Machine-learning estimates, not calculations

| crystal | functional | remark | work of separation [J/m²] |
|---|---|---|---|
| NbP(103)/MoSi₂(110) | surrogate r²SCAN+rVV10 | - | 2.7 |
| YRh₂(100)/GdTaO₄(001) | surrogate r²SCAN+rVV10 | this method failed a lab check: work of separation | 2 |